Estimated by a model fitted to DFT

Compound	Method	Remark	Work of separation [J/m²]
interface between Cd(0001) and HfN(001)	ML-r2SCAN+rVV10	this method has passed no lab check, and failed one on pairs that react	1.62
Pnma Co2Si(100) on P63/mmc YCuO2(10-10)	ML-r2SCAN+rVV10	this method failed a lab check: work of separation	1.73
CaZn₂P₂(101̄1) [P3̄m1]/Ce₂N₂Se(011̄1) [P3̄m1] interface	ML-r2SCAN+rVV10	-	1.48
NbO(100) [Pm3̄m]/MgO(100) [Fm3̄m] interface	ML-r2SCAN+rVV10	this method failed a lab check: work of separation	2.33